At the ML-r²SCAN with HSE06 band edges level, a native Ti interstitial (Ti_i) in TiC2O6 [No. 15] (defect formation energy minimized over growth conditions) (remark: further charges may be stable) shows an E_form (EF at midgap) of -0.65 eV. According to ML-r²SCAN+rVV10 with HSE06 band edges, R-3m RbDyO2(10-14) on P42/ncm AuBr(001) (remark: 4f levels left out) has a hole barrier from RbDyO2 into AuBr of 0.41 eV. According to ML-r²SCAN with HSE06 band edges, Ta3Sn on Ge(001) (remark: this method failed a lab check) has a Schottky barrier to the conduction band of 0.57 eV. According to ML-r²SCAN+rVV10, V(110) on LiTaO3(11−20) (lithium niobate structure) (remark: this method failed a lab check) has an ideal work of separation of 2.81 J/m^2.